Learned estimates of DFT results.

Calculations on Mg₂SiO₄(100) covered by Zr(0001) with ML-r2SCAN+rVV10 with HSE06 band edges yield a Schottky barrier height for electrons of 2.20 eV.
Calculations on Ti₃N₄ in C2/m with ML-r2SCAN yield a G of 144 GPa.